Predictions of a model fitted to DFT.

ML-r2SCAN+U run on Au2Co4O9 in C2/c finished: maximum local moment m_max = 1.29 μ_B
ML-r2SCAN+U+rVV10 run on monoclinic NiSnGe2O7 in #14 finished: maximum local moment m_max = 1.72 μ_B